Properties predicted by machine learning for real and hypothetical materials (not first-principles results).

The (01-18) surface of Ba7Ca2Mn5O20 in R-3m was studied in ML-r2SCAN meta-GGA, where its VBM depth below vacuum equals 4.26 eV. Within ML-r2SCAN meta-GGA, the (110) surface of V2Se5 in Pccn is found to have a VBM depth below vacuum of 5.28 eV. The (110) surface plane of monoclinic YWN₃ in C2/c was studied in ML-r2SCAN meta-GGA, where its VBM depth below vacuum equals 5.38 eV. Within ML-r2SCAN meta-GGA, the (100) surface plane of tetragonal MgSe in P4₂/mnm is found to have a VBM depth below vacuum of 6.48 eV. The (105) surface plane of tetragonal Rb₂TcCl₅F in I4mm was studied in ML-r2SCAN+rVV10, where its VBM depth below vacuum equals 6.45 eV. Within ML-r2SCAN+rVV10, the (01-18) surface of SiGa2O(BO3)2 in R-3c is found to have a VBM depth below vacuum of 6.84 eV. Within ML-r2SCAN meta-GGA, the (100) surface plane of tetragonal LiCuInGaTe₄ in I4̄ is found to have a VBM depth below vacuum of 5.11 eV. The (010) surface plane of orthorhombic LiZr₂N₃ in Immm was studied in ML-r2SCAN meta-GGA, where its VBM depth below vacuum equals 4.26 eV. The (101) surface plane of monoclinic Cu₁₂Ni₅Ti₂O₂₁ in C2 was studied in ML-r2SCAN meta-GGA, where its VBM depth below vacuum equals 5.06 eV. The (211) surface plane of tetragonal MgAl₂GeAs₄ in I4̄2m was studied in ML-r2SCAN+rVV10, where its VBM depth below vacuum equals 5.31 eV. Within ML-r2SCAN+rVV10, the (101̄0) surface plane of rhombohedral RbK₃(NO₃)₄ in R32 is found to have a VBM depth below vacuum of 5.60 eV. Within ML-r2SCAN meta-GGA, the (001) surface plane of triclinic LiC₁₀NF₁₄ in P1̄ is found to have a VBM depth below vacuum of 6.46 eV.